Machine-learning estimates, not calculations

[ML-predicted HSE06] diamond cubic Si (Fd-3m), N on Si's site next to Pd on Si's site: pair binding energy ((N_{Si}–Pd_{Si})[-1] formed from N_{Si}[0] + Pd_{Si}[-1], energy released on pairing) = 1.78 eV
[ML-predicted HSE06] m-hafnium dioxide, Nb dopant on a Hf site next to a Mn dopant on a Hf site: pair binding energy (Fermi level at the host's own trapped hole's level, energy released on pairing) = -0.47 eV
[estimated HSE06] carbon (Fd3̄m, cubic), substitutional Nb dopant next to a substitutional Cd dopant: pair binding energy ((Cd_{C}–Nb_{C})[0] formed from Cd_{C}[-1] + Nb_{C}[+1], energy released on pairing) = 3.71 eV
[ML-estimated HSE06] monoclinic gallia, F interstitial next to a Sc dopant on a Ga site: pair binding energy ((Sc_{Ga}–Fᵢ)[-1] formed from Sc_{Ga}[0] + Fᵢ[-1], energy released on pairing) = 0.59 eV